formula & symmetry & functional & mean electron mass [m_e] \\
\hline
K6NiO8Si2 & P-1 & ML-r2SCAN+U & 10.4 \\
Li8TeCl6 & Fm-3m & ML-r2SCAN+rVV10 & 0.59 \\
Sr3W2N6 (strontium tungsten nitride) & Imm2 & ML-r2SCAN meta-GGA & 0.70 \\
Zn9Cd6As5P5 & P-1 & ML-r2SCAN meta-GGA & 0.100 \\
BaCrHfO6 (barium chromium hafnium oxide) & P-1 & ML-r2SCAN+rVV10 & 12.8 \\
NaMnO2 (sodium manganese oxide) & I-42d & ML-r2SCAN+U+rVV10 & 2.02 \\
SrLa4Se7 (strontium lanthanum selenide) & Pc & ML-r2SCAN+rVV10 & 0.72 \\
CdMn2Br6 (cadmium manganese bromide) & P-31m & ML-r2SCAN+U+rVV10 & 0.39 \\
Pu2CdF8 (plutonium cadmium fluoride) & I422 & ML-r2SCAN meta-GGA & 20.4 \\
Al2MgO2Se2 & R-3m & ML-r2SCAN+rVV10 & 0.33 \\
NaPb2LaSe4 (sodium lead lanthanum selenide) & P2/m & ML-r2SCAN+rVV10 & 0.45 \\
SrLaAl3O7 (strontium lanthanum aluminum oxide) & P21 & ML-r2SCAN meta-GGA & 0.50 \\
RbLaGeSe4 & P21 & ML-r2SCAN+rVV10 & 1.08 \\
CsFFeO4PRb & Pnma & ML-r2SCAN+U & 12.1 \\
Ca4Mg2N3F3 & I-42d & ML-r2SCAN meta-GGA & 0.42 \\
Rb3InCr2Se6 (rubidium indium chromium selenide) & C2/m & ML-r2SCAN meta-GGA & 1.59 \\
Mo3O25P4Zn6 & P-1 & ML-r2SCAN meta-GGA & 11.1 \\
Ba2Hf2O9SrZr & P-1 & ML-r2SCAN meta-GGA & 0.60 \\
C12H8Cl2CuN4 & P21/c & ML-r2SCAN+rVV10 & 15.5 \\
NaOF·F2O & P21/c & ML-r2SCAN meta-GGA & 10.0 \\
Sr(BF4)(SbF6) & P-62m & ML-r2SCAN meta-GGA & 0.97 \\
Hf5Ti7O24 & Pc & ML-r2SCAN meta-GGA & 10.1 \\
NH4C2HO4 & P21/c & ML-r2SCAN meta-GGA & 2.8 \\
C2H10I4CsFe2 & P21/c & ML-r2SCAN+rVV10 & 15.9 \\
InSiTe3 & C2/m & ML-r2SCAN+rVV10 & 0.39 \\
KSr3RuO6 (potassium strontium ruthenium oxide) & R-3c & ML-r2SCAN meta-GGA & 9.4 \\
Cs6Rh2O7 (cesium rhodium oxide) & P21/c & ML-r2SCAN+U & 21.7 \\
Cs2Rb2Nb2O7 & C2/m & ML-r2SCAN meta-GGA & 0.75 \\
C18H28Cl2O2 & Ama2 & ML-r2SCAN+rVV10 & 5.4 \\
Bi2ScRuO6 (bismuth scandium ruthenium oxide) & P1 & ML-r2SCAN meta-GGA & 3.3 \\
Sr5As4 (strontium arsenide) & Cmce & ML-r2SCAN+rVV10 & 1.15 \\
HgBi2Br6 (mercury bismuth bromide) & C2/m & ML-r2SCAN+U+rVV10 & 0.58 \\